Estimated by a model fitted to DFT

InGaZnO₄ (indium gallium zinc oxide) [P2/m, monoclinic], oxygen antisite on the zinc site neighboring selenium replacing oxygen, ordered arrangement of the alloy atoms / estimated HSE06 / association energy (energy released on pairing) for neutral pair from neutral constituents 1.52 eV
beta-gallium sesquioxide [C2/m, monoclinic], boron replacing gallium neighboring zinc replacing gallium / ML-predicted HSE06 / association energy (energy released on pairing) for neutral pair from neutral constituents 0.44 eV
HfZrO4 [Pc], Lu on Hf's site next to interstitial O, an ordered alloy / ML-predicted HSE06 / association energy (energy released on pairing) for Lu_Hf⁻ + Oᵢ²⁺ ⇌ (Lu_Hf–Oᵢ)⁺ 0.68 eV
baddeleyite (zirconium(IV) oxide), tungsten replacing zirconium neighboring yttrium replacing zirconium / ML-predicted HSE06 / association energy (energy released on pairing) for W_Zr²⁺ + Y_Zr⁻ ⇌ (W_Zr–Y_Zr)⁺ 0.58 eV
beta-trisilicon tetranitride, boron replacing silicon neighboring strontium replacing silicon / ML-estimated HSE06 / association energy (energy released on pairing) for B_Si⁻ + Sr_Si⁰ ⇌ (B_Si–Sr_Si)⁻ 1.27 eV
diamond-cubic germanium [Fd3̄m, cubic], substitutional phosphorus atom neighboring a substitutional sulfur atom / ML-estimated HSE06 / association energy (energy released on pairing) for P_Ge⁺ + S_Ge⁰ + 2 e⁻ ⇌ (P_Ge–S_Ge)⁻ 0.94 eV
hexagonal gallium mononitride, lithium replacing gallium neighboring interstitial gallium / surrogate HSE06 / association energy (energy released on pairing) for Li_Ga²⁻ + Gaᵢ³⁺ ⇌ (Li_Ga–Gaᵢ)⁺ 5.58 eV
HfO₂ (hafnium(IV) oxide) [Pca2₁, orthorhombic], beryllium replacing hafnium neighboring sulfur replacing oxygen / surrogate HSE06 / association energy (energy released on pairing) for n-type limit, E_F = E_c 1.08 eV
zinc-blende gallium monoarsenide, phosphorus replacing gallium neighboring copper at an interstitial site / estimated HSE06 / association energy (energy released on pairing) for neutral pair from neutral constituents 0.74 eV
4H-carborundum, tin replacing carbon neighboring iron at an interstitial site / surrogate HSE06 / association energy (energy released on pairing) for neutral pair from neutral constituents 0.28 eV
wurtzite aluminium nitride, lutetium replacing aluminum neighboring oxygen at an interstitial site / estimated HSE06 / association energy (energy released on pairing) for neutral pair from neutral constituents 0.61 eV
c-diindium trioxide, iron replacing indium neighboring tin replacing indium / ML-predicted HSE06 / association energy (energy released on pairing) for Fe_In⁻ + Sn_In⁺ ⇌ (Fe_In–Sn_In)⁰ 0.36 eV